# Approximate values from a learned model

Task: estimate the ML-r²SCAN+rVV10 with HSE06 band edges result for BaF2(111) covered by TaAs2(100) (remark: this method failed a lab check).
Answer: n-SBH 2.91 eV

Q: What does ML-r²SCAN+rVV10 with HSE06 band edges give for BiTaO4(010) covered by MoP(10-10) (remark: this method failed a lab check)?
A: The n-SBH is 3.11 eV.

Q: What does ML-r²SCAN+rVV10 with HSE06 band edges give for RbTbS2(10-14) covered by Ru2B3(10-12) (remark: this method failed a lab check; 4f levels left out)?
A: The n-SBH is 1.03 eV.

Task: estimate the ML-r²SCAN+rVV10 with HSE06 band edges result for InSe(0001) (P-6m2) covered by NbC(100), lattice match 2 (remark: this method failed a lab check).
Answer: n-SBH -0.39 eV

Q: What does ML-r²SCAN+rVV10 with HSE06 band edges give for CuGaTe2(110) covered by NbAu2(11-20) (remark: this method failed a lab check)?
A: The n-SBH is 0.67 eV.

Task: estimate the ML-r²SCAN+rVV10 with HSE06 band edges result for Fm-3m Al(110) on P-4m2 InGaP2(112) [zincblende (110)], fit 4 (remark: this method failed a lab check).
Answer: n-SBH 0.93 eV

Q: What does ML-r²SCAN+rVV10 with HSE06 band edges give for BaO(100) covered by Pt(111), lattice match 2 (remark: this method failed a lab check)?
A: The n-SBH is 1.77 eV.

Q: What does ML-r²SCAN+rVV10 with HSE06 band edges give for ZnGa2O4(100) covered by SmRh(110) (remark: this method failed a lab check; 4f levels left out)?
A: The n-SBH is 0.46 eV.

Task: estimate the ML-r²SCAN+rVV10 with HSE06 band edges result for Im-3m Fe(110) on Pm-3m RbAu(110) (remark: this method failed a lab check).
Answer: n-SBH -0.24 eV

Q: What does ML-r²SCAN+rVV10 with HSE06 band edges give for Immm V3B4(110) on Pnma BaCeO3(010) (remark: this method failed a lab check)?
A: The n-SBH is 1.04 eV.

Task: estimate the ML-r²SCAN+rVV10 with HSE06 band edges result for hexagonal BN(0001) covered by Pd5B2(100) (remark: this method failed a lab check).
Answer: n-SBH 2.48 eV

Q: What does ML-r²SCAN+rVV10 with HSE06 band edges give for CaGe2O5(100) covered by cubic TaN(100) (remark: this method failed a lab check)?
A: The n-SBH is 0.75 eV.